We used a machine-learned model to estimate what the named method would give for every value below; these are not calculations or measurements. Some random noise has been added.

Estimated segregation energy (negative when the best interface site is more stable than a site inside the semiconductor) for the Ni interstitial in the interfacial region of ErS/Si(111) (remark: an idealized interface) (estimated r2SCAN): about -1.1 eV.
The table lists the estimated r2SCAN interface segregation energy for the V3Ir/Si(001) heterointerface hosting one Nb atom in an interstitial position (remark: an idealized interface) as -2.8 eV.
For one Hf atom in an interstitial position where RuO2 (rutile type) meets Si(110) (remark: an idealized interface), the segregation energy (dopant energy at the best interface site minus that inside the semiconductor) at the estimated r2SCAN level of theory is -4.0 eV.
Entry for substitutional N at the MgGa2 (relaxed from COD 1523559)/Si(111) interface (remark: an idealized interface): estimated r2SCAN segregation energy = -1.3 eV.
For the Se_Si substitutional defect where TiB meets Si(001) (remark: an idealized interface), we find the estimated r2SCAN bulk-to-interface transfer energy (dopant energy at the best interface site minus that in the semiconductor) to be about -2.47 eV.
We report the estimated r2SCAN minimum segregation energy (interface minus semiconductor interior, at the most favourable site) for the RhGa/Si(001) heterointerface hosting the S-on-Si substitution (remark: an idealized interface) as about -2.7 eV.
The estimated r2SCAN number for the interface segregation energy (referenced to the dopant inside the semiconductor, negative if the best interface site attracts it) of an interface between MoN and Si(001) containing interstitial Zn (remark: an idealized interface) is -1.7 eV.
In estimated r2SCAN, the segregation energy (final minus initial energy as the dopant leaves the semiconductor interior for the best interface site) associated with an extra Ag atom between lattice sites at an interface site in the Ga (α-gallium)/Si(110) stack (remark: an idealized interface) is -2.4 eV.
Property: energy of segregation (dopant at the optimal interface site minus dopant in the semiconductor); system: Ti at an interstitial site at the interface of Ni2Si on SiGe(001) (remark: an idealized interface); estimated r2SCAN value: about -2.4 eV.
For a system consisting of the Ti2AlN (MAX phase)/Si(110) interface with the Al_Si substitutional defect (remark: an idealized interface), the estimated r2SCAN dopant segregation energy is about -1.4 eV.
The dopant segregation energy (positive if the dopant prefers the semiconductor interior to every interface site) for the Ga-on-Si substitution at the interface of Si(110) with an overlayer of ZrSi (remark: an idealized interface), according to estimated r2SCAN, is -0.9 eV.
